Q: What does ML-r²SCAN give for ScSbP14 (#15)?
A: The r2SCAN gap without SOC is 1.06 eV.

Task: estimate the ML-r²SCAN result for MgSiO3 (#15).
Answer: r2SCAN gap without SOC 5.47 eV

Task: estimate the ML-r²SCAN result for KBrF4 (#140).
Answer: r2SCAN gap without SOC 3.80 eV

Task: estimate the ML-r²SCAN result for TaCu5Sb2TeS7 (R3m).
Answer: r2SCAN gap without SOC 0.93 eV